Estimates, from a fitted model

Columns: ML-estimated energy gap [eV]; ML-estimated point of fusion [K]; ML-estimated Debye temperature [K]; ML-estimated linear thermal expansion coefficient [ppm/K]; ML-estimated thermal conductivity λ [W m⁻¹ K⁻¹]
K0.1Na3.9SnSe4: 2.19 959 185 26.4 0.84
Te2.82Bi2S0.18: 0.21 849 161 15.5 1.08
Li0.4Cu1.6ZnSnS4: 1.58 1198 306 10.1 2.55
Rb2Mo0.7Se0.3O4: 3.99 1024 216 33.0 0.93
CsO6Se2: 3.91 585 192 31.8 1.27
Bi2CoIrO6: 0.96 1282 268 9.8 2.32
Cu0.34Hg0.66Cr2Se4: 0.67 1272 215 7.9 1.49
F2Hg3O2: 2.69 809 153 17.4 1.45